Surrogate-model predictions

compound, functional, remark, interfacial work of separation [J/m^2]
Fm-3m Pt(100) on Fm-3m Rh(110), surrogate r²SCAN+rVV10, -, 4.3
Fm-3m KCl(110) on I-42d CuGaSe2(110), surrogate r²SCAN+rVV10, -, 0.3
film of Nb3Te4(10-10) on zirconium monotelluride (10-11), surrogate r²SCAN+rVV10, -, 1.6
film of tantalum arsenide (103) on Rb2P3(111), surrogate r²SCAN+rVV10, this method failed a lab check: work of separation, 0.8
P213 RuSi(100) on P2/c YTaO4(001), surrogate r²SCAN+rVV10, -, 1.1
Im-3m Na(100) on P4/nmm BiOF(001), surrogate r²SCAN+rVV10, this method failed a lab check: work of separation, 0.6
R-3 CaPdF6(01-12) on Fdd2 Ag2O3(010), surrogate r²SCAN+rVV10, -, 0.8
I4/mcm Fe2B(211) on C2/m NbTe2(20-1), surrogate r²SCAN+rVV10, -, 1.1
film of aluminum phosphide (110) on lead tetrafluoride (001), surrogate r²SCAN+rVV10, -, 2.8
film of Pd3S(110) on silver gallium selenide (101), surrogate r²SCAN+rVV10, this method failed a lab check: work of separation, 1.5
film of Cu15Si4(110) on HgCdTe2(100) [zincblende (110)], surrogate r²SCAN+rVV10, this method failed a lab check: work of separation, 1.5
film of tantalum hemicarbide (0001) on pentavanadium trisilicide (110), surrogate r²SCAN+rVV10, -, 4.9